- orthorhombic YRh<sub>5</sub>Si<sub>2</sub>(011) surface (Immm, #71): ML-r2SCAN meta-GGA work function 3.85 eV
- cubic Li<sub>2</sub>CuGe(311) surface (F-43m, #216): ML-r2SCAN meta-GGA work function 3.41 eV
- amorphous Zn72Hf23Sn5 oxide: ML-r²SCAN+rVV10 (remark: a learned potential made the glass) formation energy -2.20 eV/atom
- orthorhombic GaSnRu<sub>3</sub>Pt<sub>6</sub> (Fmmm, #69): ML-r2SCAN meta-GGA phonon-limited resistivity at 300 K 47 μΩ cm
- orthorhombic LaBiSe<sub>3</sub> (Pnma, #62): ML-r²SCAN+rVV10 (remark: without LO-TO splitting) highest zone-center phonon frequency 194 cm-1
- tetragonal calcium metaniobate(110) surface (P4<sub>2</sub>/mnm, #136), from the bulk band edges: ML-r2SCAN meta-GGA ionization energy 7.15 eV
- orthorhombic cobalt(II) hydrogencyanamide (Pnnm, #58): ML-r2SCAN meta-GGA formation energy 0.03 eV/atom
- glassy AsTeSe (atomic ratio As:Te:Se = 24:11:65): ML-r²SCAN with HSE06's shift (remark: a learned potential made the glass; this method failed a lab check) estimated Tauc gap 1.27 eV
- film of Cd(0001) on CaF<sub>2</sub>(111) (fluorite structure): ML-r²SCAN+rVV10 with HSE06 band edges electron barrier 3.48 eV
- trigonal AlIr<sub>2</sub>O<sub>6</sub> (P321, #150): ML-r2SCAN meta-GGA formation energy -1.50 eV/atom
- orthorhombic Sr<sub>2</sub>Ge<sub>6</sub>Th<sub>3</sub> (Immm, #71): ML-r2SCAN meta-GGA formation energy -0.73 eV/atom
- tetragonal LaGa<sub>2</sub>In<sub>2</sub> (I4/mmm, #139): ML-r2SCAN meta-GGA shear modulus 17.9 GPa
- PdSn<sub>3</sub>/ZnO(000-1) contact: ML-r²SCAN with HSE06 band edges (remark: this method failed a lab check) electron barrier 0.27 eV
- monoclinic lanthanum dititanate(100) surface (C2/m, #12), from the bulk band edges: ML-HSE06 hybrid DFT ionization energy 7.00 eV
- Y<sub>3</sub>Au<sub>2</sub>/Si(001) contact, with segregated Li: ML-r2SCAN meta-GGA interface energy -0.29 J/m²
- Eu/4H-SiC(0001) contact: ML-r²SCAN with HSE06 band edges (remark: this method failed a lab check) electron barrier 0.94 eV
- Al(111)/1L-GeS junction: ML-r²SCAN+rVV10 unrelaxed work of separation 0.58 J/m²
- rhombohedral BaP<sub>2</sub>TeS<sub>8</sub> (R-3, #148), neutral sulfur monovacancy, μ_S at the S-rich limit: ML-r2SCAN meta-GGA formation energy 0.64 eV
- hexagonal LaRh<sub>3</sub>PtB(21-32) surface (P6/mmm, #191): an ML model of the study of adsorption in HSE06+D4 (starting from r²SCAN's structures) adsorption energy of CO by HSE06+D4 -2.74 eV
- monoclinic Gd<sub>2</sub>CaTiO<sub>6</sub> (P2<sub>1</sub>/c, #14): ML-r2SCAN meta-GGA estimated band gap 3.69 eV
- tetragonal Li<sub>2</sub>CdSiO<sub>4</sub> (I-42m, #121): ML-r2SCAN meta-GGA bulk modulus 101 GPa
- hexagonal Ba<sub>5</sub>Y<sub>10</sub>Ga<sub>3</sub>As<sub>4</sub> (P-62m, #189): ML-r2SCAN meta-GGA bulk modulus 41.4 GPa
- monoclinic La<sub>4</sub>Pd<sub>7</sub>Ge<sub>6</sub> (C2/m, #12): ML-r2SCAN meta-GGA estimated band gap 0.00 eV
- glassy Zn<sub>29.1</sub>In<sub>10.8</sub>Sn<sub>4.9</sub>O<sub>55.2</sub>: ML-r2SCAN meta-GGA (remark: a learned potential made the glass) static dielectric constant 14.2